Rough figures, taken from calculations and perturbed at random

crystal	symmetry	case	theory	remark	result
monoclinic ZrO2	-	Ga on Zr's site next to La on Zr's site	approximate HSE06	the host may rearrange around Ga_Zr–La_Zr(+1); a lower state of Ga_Zr–La_Zr(+1) may be missing; the host may rearrange around Ga_Zr(+1)	binding energy of the +1 complex 2.18 eV
HfZrO4	Pc	vacant O site adjacent to the V_Zr defect, an ordered alloy	approximate HSE06	the host may rearrange around v_O–v_Zr(+1); the host may rearrange around v_Zr(-1); v_Zr can rearrange into a lower defect	complex binding energy for total charge +1 1.99 eV